Properties predicted by machine learning for materials that may not exist.

| compound | theory | remark | work of separation [J/m2] |
|---|---|---|---|
| ScN(100) on top of Ti2AlN(0001) | ML-r2SCAN+rVV10 | this method failed a lab check | 2.70 |
| TaAs2(20-1) on top of TeO2(100) | ML-r2SCAN+rVV10 | this method failed a lab check | 0.69 |